Neural-network predictions (not simulated directly)

We ran ML-HSE on Teᵢ in BaSiTeO₆ [P312, no. 149] (remark: further charges may be stable) and found that its charge-state transition level (+/0) referenced to the VBM is 3.3 eV.
We ran ML-r2SCAN with HSE06 band edges on V(F) in CaZnPF [P4/nmm, no. 129] (remark: further charges may be stable) and found that its charge-state transition level (+/0) referenced to the VBM is 1.8 eV.
We ran ML-r2SCAN with HSE06 band edges on Ce(Y) in Y₂Si₂O₇ [P2₁/c, no. 14] (remark: further charges may be stable) and found that its charge-state transition level (+/0) referenced to the VBM is 3.1 eV.
We ran ML-r2SCAN with HSE06 band edges on N(O) in Lu₆WO₁₂ [R3̄, no. 148] (remark: further charges may be stable) and found that its charge-state transition level (+/0) referenced to the VBM is 1.4 eV.